Machine-learning estimates, not calculations

ML-predicted r2SCAN+rVV10 gives P6̄m2 WN (101̄2) grown on P6₃/mmc CuS (0001) a work of separation per unit area of 3.17 J/m².
ML-predicted r2SCAN+rVV10 gives I4/mmm Pa (110) grown on C2/m NbAs₂ (201̄) a work of separation per unit area of 3.25 J/m².
ML-predicted r2SCAN+rVV10 predicts that Pnnm FeP₂ (010) grown on Pnma Ca₂Sn (001) has a work of separation per unit area of 1.48 J/m².
ML-predicted r2SCAN+rVV10 gives Pm-3m HoRh(110) on I-4 Ti3Ge(110) a work of separation per unit area of 2.97 J/m².
ML-predicted r2SCAN+rVV10 predicts that the Cd (0001)/SrF₂ (110) interface (remark: this method failed a lab check: a work of adhesion's change between two substrates) has an interface separation energy of 0.34 J/m².
ML-predicted r2SCAN+rVV10 predicts that the In (101)/LaInO₃ (001) interface (remark: this method failed a lab check: a work of adhesion's change between two substrates) has an interface separation energy of 0.9 J/m².
ML-predicted r2SCAN+rVV10 predicts that I4/mmm TiAl₃ (112) grown on Pnma Sb₂Se₃ (100) (remark: this method failed a lab check: work of separation) has a work of separation per unit area of 1.27 J/m².
ML-predicted r2SCAN+rVV10 gives Pm3̄m YB₆ (111) grown on Fm3̄m K₂PdCl₆ (111) (remark: this method failed a lab check: work of separation) a work of separation per unit area of 0.9 J/m².
ML-predicted r2SCAN+rVV10 gives Cmcm Hf₃AlN (001) grown on I4/mmm RbAgO (101) (remark: this method failed a lab check: work of separation) a work of separation per unit area of 2.42 J/m².
ML-predicted r2SCAN+rVV10 gives P6₃/mmc Mo₂GaC (101̄2) grown on P6₃/mmc Os (101̄0) a work of separation per unit area of 4.29 J/m².
ML-predicted r2SCAN+rVV10 predicts that P-3m1 Sc2C(0001) on Pbca HfO2(010) (remark: this method failed a lab check: work of separation) has a work of separation per unit area of 2.8 J/m².
ML-predicted r2SCAN+rVV10 predicts that Fm3̄m ScSb (100) grown on R3̄m Pt₃Te₄ (0001) has a work of separation per unit area of 0.46 J/m².
ML-predicted r2SCAN+rVV10 gives Pnma TiB (001) grown on I4̄2d AgGaS₂ (110) (remark: this method failed a lab check: work of separation) a work of separation per unit area of 2.59 J/m².
ML-predicted r2SCAN+rVV10 predicts that P6₃/mmc Ti (0001) grown on Fm3̄m La (100) has a work of separation per unit area of 2.68 J/m².
ML-predicted r2SCAN+rVV10 predicts that the Y (0001)/BaO-terminated BaTiO₃ (001) interface (remark: this method failed a lab check: a work of adhesion's change between two substrates) has an interface separation energy of 1.05 J/m².
ML-predicted r2SCAN+rVV10 predicts that P6₂22 NbGe₂ (0001) grown on R3̄ ZnPdF₆ (0001) (remark: this method failed a lab check: work of separation) has a work of separation per unit area of 3.29 J/m².